Surrogate-model predictions

surrogate r2SCAN+rVV10 predicts that rock salt-structured TaC(001) covered by Zn(0001) (remark: this method has passed no lab check, and failed one on pairs that react) has a work of interfacial separation per unit area of 1.44 J/m². surrogate r2SCAN+rVV10 gives Fm-3m Pt(100) on I4/mmm Tb2O2Te(103) (remark: this method failed a lab check: work of separation) an interface separation energy of 2.19 J/m². surrogate r2SCAN+rVV10 predicts that an orthorhombic KO(110)/cubic CdTe(100) junction has an interface separation energy of 0.62 J/m². surrogate r2SCAN+rVV10 predicts that a monoclinic Pd5B2(100)/hexagonal GaN(11-20) junction (remark: this method failed a lab check: work of separation) has an interface separation energy of 2.18 J/m². surrogate r2SCAN+rVV10 gives a cubic LaMg(110)/C15 ZrW2(100) junction an interface separation energy of 2.97 J/m². surrogate r2SCAN+rVV10 gives Fm-3m CoSi2(110) on F-43m NiMnSb(111) an interface separation energy of 3.23 J/m². surrogate r2SCAN+rVV10 predicts that a fcc Cu(111)/orthorhombic ScGe2(010) junction has an interface separation energy of 2.74 J/m². surrogate r2SCAN+rVV10 gives a hexagonal Zr(10-11)/columbite MgNb2O6(100) junction (remark: this method failed a lab check: work of separation) an interface separation energy of 2.2 J/m². surrogate r2SCAN+rVV10 predicts that an orthorhombic SrSn(001)/cubic CdF2(111) junction (remark: this method failed a lab check: work of separation) has an interface separation energy of 1.31 J/m². surrogate r2SCAN+rVV10 gives a tetragonal Nb5Se4(100)/tetragonal NbTe4(100) junction an interface separation energy of 0.44 J/m². surrogate r2SCAN+rVV10 gives rutile-structured OsO2(110) covered by Ba(110) (remark: this method has passed no lab check, and failed one on pairs that react) a work of interfacial separation per unit area of 2.85 J/m². surrogate r2SCAN+rVV10 predicts that a cubic RhSi(100)/trigonal La2O3(0001) junction (remark: this method failed a lab check: work of separation) has an interface separation energy of 1.32 J/m². surrogate r2SCAN+rVV10 gives a 413 MAX phase AlTi4N3(0001)/TaN(11-20) [P-6m2] junction an interface separation energy of 4.82 J/m². surrogate r2SCAN+rVV10 predicts that Fm-3m TiC(100) on Pm-3m TiRe(100) has an interface separation energy of 6.48 J/m². surrogate r2SCAN+rVV10 gives a bcc W(110)/orthorhombic Cu2GeTe3(010) junction an interface separation energy of 2.35 J/m². surrogate r2SCAN+rVV10 gives a tetragonal LaOCl(001)/rocksaline MgMoN2(10-12) junction an interface separation energy of 0.81 J/m².